Task: estimate the ML model of the study of adsorption in HSE06+D4 (starting from r2SCAN's structures) result for GeLaNNi2(112) [#63].
Answer: adsorption energy of S by HSE06+D4 -2.17 eV

Task: estimate the ML-r2SCAN result for amorphous 35.5Al2O3·29.8Ta2O5·34.7GeO2 (remark: a learned potential made the glass).
Answer: formation energy -2.83 eV/atom

Q: What does ML-r2SCAN give for PoSi2Ta2 [#137]?
A: The bulk modulus is 53 GPa.

Task: estimate the ML-r2SCAN+U result for SrMoO4 (strontium molybdate) [#14].
Answer: shear modulus 23.7 GPa

Q: What does ML-r2SCAN give for Si(111) with a ScH2 overlayer?
A: The interface energy is 0.61 J/m².

Task: estimate the ML-r2SCAN+rVV10 result for Sr7Bi3C2 [I4/mmm].
Answer: bulk modulus 35.3 GPa

Task: estimate the ML-r2SCAN result for FO3ScTe [#2].
Answer: static dielectric constant 13.2

Q: What does ML-HSE06 give for GeMo2O5 [#141]?
A: The predicted band gap is 2.01 eV.

Task: estimate the ML-r2SCAN result for W in Ta at 550 K.
Answer: free energy of segregation to grain boundaries -0.14 eV

Q: What does ML-HSE06 give for LiMg2AlTe4 [I-4]?
A: The predicted band gap is 3.18 eV.

Task: estimate the ML-HSE06 result for Ag8Ga6HgMg16PbS32 [#111].
Answer: predicted band gap 1.59 eV

Task: estimate the ML-r2SCAN result for the (103) surface of Sr3Ni2H9 [I4/mmm].
Answer: surface energy 0.68 J/m²

Task: estimate the ML-r2SCAN+U result for Li2O7Se2 [#12].
Answer: hole mass 4.4 m_e

Q: What does ML-r2SCAN+rVV10 give for C30H24N10O2 [#2]?
A: The predicted band gap is 2.30 eV.

Task: estimate the ML-r2SCAN result for GeIrO6Sc [#163] (remark: without LO-TO splitting).
Answer: highest zone-center phonon 736 cm⁻¹

Task: estimate the ML-r2SCAN+rVV10 with HSE06 band edges result for hexagonal LaGa2(10-12) on a cubic Be2C(111) substrate (remark: this method failed a lab check).
Answer: electron barrier 1.03 eV